Surrogate-model predictions

According to ML-estimated r2SCAN, interstitial He atoms in the +2 charge state in InP in F-43m (zinc-blende) has a long-range migration barrier of 1.06 eV.